Approximate values from a learned model for known or invented materials

With ML-r²SCAN, we obtain for Ta14VFe2Mo7W8 [I-4m2] an absorption of a small sphere in water (400 to 700 nm) of 11.8 μm²/μm³.

Calculations on AgPt3Zr8 [P4/mmm, No. 123] with ML-r²SCAN yield an absorption of a small sphere in water (400 to 700 nm) of 13.6 μm²/μm³.

With ML-r2SCAN+rVV10, we obtain for La6SbP4 [Cmcm] an absorption of a small sphere in water (400 to 700 nm) of 12.0 μm²/μm³.

With ML-r²SCAN, we obtain for Ba8ZnCo6Cu [Pmm2] an absorption of a small sphere in water (400 to 700 nm) of 20.9 μm²/μm³.

Calculations on Pd11Zn3Mn5La3 [Pc, No. 7] with ML-r²SCAN yield an absorption of a small sphere in water (400 to 700 nm) of 16.5 μm²/μm³.

With ML-r²SCAN, we obtain for HfZrB4 [I-4m2] an absorption of a small sphere in water (400 to 700 nm) of 14.1 μm²/μm³.

Calculations on Sr3Hf5Al4SiAu [P4/mmm, No. 123] with ML-r²SCAN yield an absorption of a small sphere in water (400 to 700 nm) of 17.0 μm²/μm³.

Calculations on Ca4Ga10Cu5Ag5 [Amm2] with ML-r²SCAN yield an absorption of a small sphere in water (400 to 700 nm) of 16.5 μm²/μm³.